Estimates, from a fitted model

intermetallic AlCu3SnPd4 | ML-estimated Debye temperature Θ_D | 310 K
The ML-estimated formation enthalpy of Li3CuSe2 (lithium copper selenide) is -1.1 eV/atom (room temperature).